These calculated values have been blurred a little, so none is exact

| Compound | Symmetry | Case | Functional | Result |
|---|---|---|---|---|
| orthorhombic HfO₂ | #29 | Hf-site Al neighboring Hf-site Ti | approximate HSE06 | (2−/3−) defect level above the top of the valence band 5.09 eV |
| 4H-SiC | - | C-site S neighboring Si on the C site | approximate HSE06 | pair binding energy (energy cost of separating the pair) for (S(C)-Si(C))•• formed from S(C)•• + Si(C)× 0.28 eV |